# Output of a DFT surrogate for real and hypothetical materials (not first-principles results)

We ran ML-r2SCAN+rVV10 on C5H11IN2OS [C2/c] and found that its m_e* is 4.5 m0.
When Ba3Zr2O5Se2 [P4/mmm] is calculated with ML-r2SCAN+rVV10, without spin-orbit coupling, over all directions, the m_e* is 0.51 m0.
We ran ML-r2SCAN on F6 K4 Mg1 [P4_2/mmc] and found that its m_e* is 0.59 m0.
We ran ML-r2SCAN+rVV10 on C26H28N4O10 [P-3] and found that its m_e* is 7.4 m0.
When Ba2 O6 Sb1 Sc1 [P-3m1] is calculated with ML-r2SCAN+rVV10, the m_e* is 0.68 m0.
When H4 Na2 Zn1 [Pnma] is calculated with ML-r2SCAN, the m_e* is 0.62 m0.
We ran ML-r2SCAN+rVV10 on Br1 Ga1 Po1 [Pnnm] and found that its m_e* is 0.205 m0.
We ran ML-r2SCAN on Y4GaSbS9 [Aea2] and found that its m_e* is 2.67 m0.
We ran ML-r2SCAN on Mo1 O12 P3 Ti1 [R3c] and found that its m_e* is 5.8 m0.
We ran ML-r2SCAN on Al3 Cs2 F12 Na1 [R-3m] and found that its m_e* is 0.51 m0.
We ran ML-r2SCAN on Ac1 Bi1 O24 Ta6 Tl4 [C2/c] and found that its m_e* is 0.70 m0.
When Al1 Cs1 O8 Si3 [P-1] is calculated with ML-r2SCAN, the m_e* is 0.48 m0.